Surrogate-model predictions

ML-HSE06 gives an interstitial N atom and Si substituting for As on neighbouring sites in zinc-blende GaAs a binding energy at E_F = the conduction band's bottom of -0.12 eV.

ML-estimated HSE06 gives a complex of B substituting for Si and a Cl atom at an interstitial site in diamond cubic Si a binding energy of the neutral pair of 1.84 eV.